Machine-learning estimates, not calculations

Formula  Symmetry  Case  Theory  Remark  Result
monoclinic hafnium oxide  P2<sub>1</sub>/c, No. 14  tungsten dopant on a hafnium site neighboring an arsenic dopant on a hafnium site  estimated DFT-HSE06  shallow levels aren't counted  charge-state transition level (3+/2+) referenced to the VBM 2.77 eV
wurtzite gallium nitride  -  silicon dopant on a nitrogen site neighboring a niobium dopant on a gallium site  ML-predicted DFT-HSE06  shallow levels aren't counted  charge-state transition level (0/-) referenced to the VBM 3.17 eV
corundum (alumina)  -  native oxygen interstitial neighboring an arsenic dopant on an aluminum site  estimated DFT-HSE06  shallow levels aren't counted  charge-state transition level (2+/0) referenced to the VBM 2.73 eV